Machine-learning estimates, not calculations

When a cubic LiGa(100)/tetragonal CoSn₂(101) junction is calculated with surrogate r2SCAN+rVV10, the separation work is 1.26 J m⁻².

When a tetragonal Ni₂B(101)/cubic NaI(100) junction is calculated with surrogate r2SCAN+rVV10 (remark: this method failed a lab check: work of separation), the separation work is 0.7 J m⁻².

When a tetragonal LaOF(100)/orthorhombic SrZrO₃(010) junction is calculated with surrogate r2SCAN+rVV10, the separation work is 1.36 J m⁻².

We ran surrogate r2SCAN+rVV10 on a hexagonal MoSe₂(0001)/cubic CdS(110) junction and found that its separation work is 0.28 J m⁻².

We ran surrogate r2SCAN+rVV10 on P63/mmc WB2(0001) on F-43m GaP(110) (remark: this method failed a lab check: work of separation) and found that its separation work is 3.41 J m⁻².

We ran surrogate r2SCAN+rVV10 on a tetragonal TaP(001)/cubic Si(111) junction (remark: this method failed a lab check: work of separation) and found that its separation work is 4.27 J m⁻².

When a cubic BeTe(110)/cubic KCl(100) junction is calculated with surrogate r2SCAN+rVV10, the separation work is 0.16 J m⁻².

When a cubic Gd₂O₃(110)/cubic SiGe(110) junction is calculated with surrogate r2SCAN+rVV10, the separation work is 1.78 J m⁻².

When a hexagonal Hf₅Al₃N(101̄0)/cubic AcH₂(110) junction is calculated with surrogate r2SCAN+rVV10, the separation work is 1.3 J m⁻².

We ran surrogate r2SCAN+rVV10 on a cubic LaMg(110)/tetragonal CuGaSe₂(110) junction (remark: this method failed a lab check: work of separation) and found that its separation work is 1.96 J m⁻².

When a cubic PtIn₂(110)/tetragonal HfGeO₄(112) junction is calculated with surrogate r2SCAN+rVV10 (remark: this method failed a lab check: work of separation), the separation work is 1.38 J m⁻².

When a hexagonal Hf(101̄1)/cubic CuAu₃(100) junction is calculated with surrogate r2SCAN+rVV10, the separation work is 4.22 J m⁻².

We ran surrogate r2SCAN+rVV10 on an orthorhombic HfGe₂(010)/hexagonal Pt₂B(0001) junction and found that its separation work is 3.76 J m⁻².

We ran surrogate r2SCAN+rVV10 on Fm-3m Pt(111) on Pm-3m YbIn(100) and found that its separation work is 3.73 J m⁻².

When Fd-3m ZrW2(100) on F-43m ZnS(100) is calculated with surrogate r2SCAN+rVV10 (remark: this method failed a lab check: work of separation), the separation work is 3.64 J m⁻².

When a cubic CoSi₂(111)/cubic GaP(110) junction is calculated with surrogate r2SCAN+rVV10 (remark: this method failed a lab check: work of separation), the separation work is 1.45 J m⁻².